Q: What does ML-r²SCAN with HSE06 band edges give for GaAs(100) covered by LaS (remark: this method failed a lab check)?
A: The Schottky barrier Φ$_{n}$ is 0.73 eV.

Q: What does ML-r²SCAN with HSE06 band edges give for ZnO(000$\bar{1}$) covered by ZrC (remark: this method failed a lab check)?
A: The Schottky barrier Φ$_{n}$ is 0.07 eV.